## copper indium oxide (Cu₅InO₄) (C2/c), (100) slab
ML-r2SCAN results
ionization energy: 4.97 eV

## barium plutonium titanium oxide (Ba₂PuTiO₆) (Fm3̄m), (110) slab
ML-r2SCAN results
ionization energy: 4.83 eV

## X1-Lu₂SiO₅, (100) slab
ML-r2SCAN results
ionization energy: 6.23 eV

## lead indium sulfide (PbIn₂S₄) (I4̄2d), (100) slab
ML-r2SCAN results
ionization energy: 6.28 eV

## Sb2As4Au2S7 (Pbcn), (311) surface
ML-r2SCAN+rVV10 results
ionization energy: 5.48 eV

## GeRuP8F24 (Amm2), (010) surface
ML-r2SCAN+rVV10 results
ionization energy: 5.85 eV

## potassium yttrium oxide (KY₃O₅) (Pnma), (101) slab
ML-r2SCAN+rVV10 results
ionization energy: 4.32 eV

## CsDySe2 (R-3m), (02-21) surface
ML-r2SCAN results
remark: 4f levels left out
ionization energy: 4.34 eV

## HgAl₂GeAs₄ (I4̄2m), (102) slab
ML-r2SCAN results
ionization energy: 5.33 eV

## CsZn4P3 (P4/mmm), (001) surface
ML-r2SCAN+rVV10 results
ionization energy: 1.43 eV

## potassium zirconium oxide (K₂Zr₂O₅) (Pnna), (010) slab
ML-r2SCAN results
ionization energy: 4.23 eV

## MgGa2GeN4 (Pmn21), (110) surface
ML-r2SCAN results
ionization energy: 5.31 eV

## lutetium aluminum sulfide (Lu₃AlS₆) (I4₁/amd), (110) slab
ML-r2SCAN results
ionization energy: 6.10 eV

## calcium cadmium oxide (CaCdO₂) (I4₁/amd), (100) slab
ML-r2SCAN results
ionization energy: 4.41 eV

## TiSn₃Ge₄O₁₂ (R3̄), (123̄2) slab
ML-r2SCAN results
ionization energy: 5.70 eV

## cesium yttrium cadmium telluride (CsYCdTe₃) (Cmcm), (010) slab
ML-r2SCAN+rVV10 results
ionization energy: 2.91 eV

## SiS₂ (P2₁/c), (001) slab
ML-r2SCAN+rVV10 results
ionization energy: 6.73 eV

## ruthenium selenide (RuSe₂) (Pnnm), (010) slab
ML-r2SCAN results
ionization energy: 4.97 eV

## Rb2C2 (Pnma), (120) surface
ML-r2SCAN results
ionization energy: 3.57 eV

## gallium aluminum lanthanum oxide (GaAl₂LaO₆) (Pnma), (101) slab
ML-r2SCAN results
ionization energy: 6.42 eV

## TlBr2Cl5 (P-1), (100) surface
ML-r2SCAN+rVV10 results
ionization energy: 7.11 eV

## YWSbO₆ (P2/c), (011) slab
ML-r2SCAN results
ionization energy: 6.69 eV

## KGeF₂ (P2₁/c), (001) slab
ML-r2SCAN+rVV10 results
ionization energy: 4.35 eV

## yttrium titanium oxide (Y₁₄Ti₁₂O₄₅) (P312), (0001) slab
ML-r2SCAN results
ionization energy: 6.28 eV

## lithium cadmium sulfide (Li₂Cd₂S₃) (R3̄m), (101̄7) slab
ML-r2SCAN results
ionization energy: 5.32 eV

## hafnium manganese scandium oxide (HfMnSc₂O₆) (P2₁/c), (201̄) slab
ML-r2SCAN+U results
ionization energy: 5.09 eV

## rubidium thallium sulfide (Rb₅TlS₄) (Pmmn), (011) slab
ML-r2SCAN+rVV10 results
ionization energy: 3.50 eV

## YOF (R3̄m), (0001) slab
ML-r2SCAN+rVV10 results
ionization energy: 6.77 eV

## potassium francium bismuth fluoride (KFrBiF₆) (P2₁/c), (010) slab
ML-r2SCAN results
ionization energy: 6.36 eV

## TiRuP₈F₂₄ (Cmm2), (001) slab
ML-r2SCAN+rVV10 results
ionization energy: 5.74 eV

## Ca₃ScTiVAu₂O₁₁ (Imma), (100) slab
ML-r2SCAN results
ionization energy: 4.85 eV

## lithium magnesium aluminum phosphide (LiMgAlP₂) (Fdd2), (100) slab
ML-r2SCAN results
ionization energy: 4.97 eV